Estimates, from a fitted model

For each compound: ML-estimated band gap [eV]; ML-estimated incompressibility [GPa]; ML-estimated formation enthalpy [eV/atom]; ML-estimated static dielectric constant; ML-estimated highest optical phonon frequency [cm-1]
Rb$_3$Ta$_9$(RuSe$_8$)$_4$ is 0.56 29.4 -0.75 16.0 290
Ca4Te7 is 1.25 37.0 -1.31 12.8 201
RbFe3P2S10 is 1.64 26.5 -0.65 9.3 600
F6S0.05Se0.95 is 6.41 7.4 -1.63 3.77 895
CsPbO2Cl is 3.50 20.6 -1.29 11.7 662
EuO$_9$P$_2$Sb is 2.85 72 -2.56 8.3 1168
Mo$_2$O$_7$Er$_2$ is 0.34 171 -2.93 22.1 720
PbMo$_{0.69}$W$_{0.31}$O$_4$ is 3.44 63 -1.84 28.5 941
SbRuS is 0.95 129 -0.47 26.6 415
Cu$_{0.05}$Ba$_{0.95}$MgCr$_2$O$_8$ is 2.00 55 -2.35 8.4 980
Sr$_{0.06}$Mg$_{0.94}$O is 7.31 155 -3.09 10.9 556
YInAgTe$_3$ is 1.01 34.3 -0.81 16.5 174
Bi$_{1.99}$Ca$_{0.01}$Se$_3$ is 0.32 40.4 -0.30 93 174
Ba$_4$B$_{11}$N$_{0.08}$O$_{19.92}$Cl is 6.35 58 -2.92 7.5 1651
NdTeCl$_{0.25}$F$_{0.75}$ is 1.52 68 -2.67 17.8 281
RbNb0.05V0.95Eu2S4 is 1.37 40.4 -1.85 10.9 351
KCs$_2$Sb is 1.17 13.9 -0.54 13.6 114
K5.9Na0.1HgS4 is 2.46 23.5 -1.18 8.0 274
Co3BiO6 is 1.18 145 -1.28 18.1 712
PdSb$_2$Se$_4$ (P2$_1$/c) is 0.85 27.3 -0.31 34.1 239
BiVSe$_{0.8}$S$_{3.2}$ is 0.70 38.7 -0.61 39.5 422
BaV$_2$Se$_6$ is 0.73 30.0 -1.02 13.8 336
Cs0.8Na0.2I is 5.64 12.6 -1.75 6.7 98.5
La$_3$InCuS$_7$ is 2.35 60 -1.81 15.2 392